Within ML-r2SCAN+rVV10, Ca3CuBr5 (0001) (P-3m1, no. 164) is found to have an ionization energy of 5.5 eV.

Within ML-r2SCAN+rVV10, the (110) surface of RaBaAlNbO6 (F-43m) is found to have an ionization energy of 6.0 eV.

Within ML-r2SCAN+rVV10, ordered SrSb0.5As0.5 (010) (Pca2_1, no. 29) is found to have an ionization energy of 2.4 eV.

Within ML-r2SCAN meta-GGA, HgCu3O4 (01-12) (P-3m1, no. 164) is found to have an ionization energy of 5.3 eV.

Within ML-r2SCAN meta-GGA, Be3SiO5 (100) (P2_1, no. 4) is found to have an ionization energy of 7.7 eV.

Within ML-r2SCAN meta-GGA, SrCu2S2 (01-11) (P-3m1, no. 164) is found to have an ionization energy of 3.6 eV.

Ca2NdTaO6 (100) (P2_1/c, no. 14) was studied in ML-r2SCAN meta-GGA (remark: 4f levels left out), where its ionization energy equals 5.6 eV.

Within ML-r2SCAN+rVV10, ordered CdSe0.5S0.5 (110) (Pna2_1, no. 33) is found to have an ionization energy of 6.1 eV.

A (210) slab of barite-type barium chromate(VI) was studied in ML-DFT (PBEsol), where its ionization energy equals 7.5 eV.

The (20-1) surface of KY5Se8 (C2/m) was studied in ML-r2SCAN meta-GGA, where its ionization energy equals 4.7 eV.

TiTa(AsO4)3 (11-1) (Pm, no. 6) was studied in ML-r2SCAN meta-GGA, where its ionization energy equals 8.1 eV.

A (111) slab of cobalt blue (CoAl2O4) was studied in ML-r2SCAN meta-GGA, where its ionization energy equals 4.3 eV.

Within ML-r2SCAN+rVV10, Au3Ga(BrO2)4(BrO3)16 (1-20) (P-1, no. 2) is found to have an ionization energy of 7.6 eV.

BaAgAsSe3 (311) (C2/m, no. 12) was studied in ML-r2SCAN+rVV10, where its ionization energy equals 4.8 eV.

Within ML-r2SCAN meta-GGA, Ca2HgP2 (130) (Cmc2_1, no. 36) is found to have an ionization energy of 3.7 eV.

Within ML-r2SCAN+U, Ac2MnCuO6 (10-1) (P2_1, no. 4) is found to have an ionization energy of 5.2 eV.

Within ML-r2SCAN meta-GGA, TlBiO3 (11-20) (R3c, no. 161) is found to have an ionization energy of 6.0 eV.

Rb2Ba4Sr2Ti7O20Br2 (100) (Fmm2, no. 42) was studied in ML-r2SCAN+rVV10, where its ionization energy equals 6.2 eV.

ordered Cs4Re3Te1.5S7.5 (101) (C2/m, no. 12) was studied in ML-r2SCAN meta-GGA, where its ionization energy equals 3.9 eV.

Within ML-r2SCAN meta-GGA, the (0001) surface of NaAl11O17 (P63/mmc) is found to have an ionization energy of 5.5 eV.

Within ML-r2SCAN meta-GGA, NaSrAlN2 (102) (P2_1/c, no. 14) is found to have an ionization energy of 2.3 eV.

Within ML-r2SCAN+rVV10, C10H10Na2O8S2 (111) (P2_1/c, no. 14) is found to have an ionization energy of 6.0 eV.

Within ML-r2SCAN meta-GGA, Ge2Te3 (110) (C2/c, no. 15) is found to have an ionization energy of 5.4 eV.

Within ML-r2SCAN meta-GGA, Li2Mn3GaO8 (10-1) (C2/m, no. 12) is found to have an ionization energy of 5.2 eV.

Within ML-r2SCAN meta-GGA, ZnWSiO6 (0001) (P312, no. 149) is found to have an ionization energy of 7.3 eV.

Mg2GaSbP4 (102) (I-42m, no. 121) was studied in ML-r2SCAN meta-GGA, where its ionization energy equals 5.4 eV.

The (11-20) surface of CaInAsF2 (P63mc) was studied in ML-r2SCAN meta-GGA, where its ionization energy equals 4.6 eV.

Within ML-r2SCAN meta-GGA, Sr3Co2O6 (010) (C2/m, no. 12) is found to have an ionization energy of 3.5 eV.

Within ML-r2SCAN+rVV10, FrDyZnSe3 (001) (Immm, no. 71) (remark: 4f levels left out) is found to have an ionization energy of 3.5 eV.

Within ML-r2SCAN+rVV10, the (121) surface of CdAu2O4 (I41/a) is found to have an ionization energy of 6.4 eV.

Within ML-r2SCAN meta-GGA, Ra2NiUO6 (110) (Fm-3m, no. 225) is found to have an ionization energy of 5.2 eV.

Within ML-r2SCAN meta-GGA, cesium nickel tribromide (310) (Pm-3m, no. 221) is found to have an ionization energy of 6.3 eV.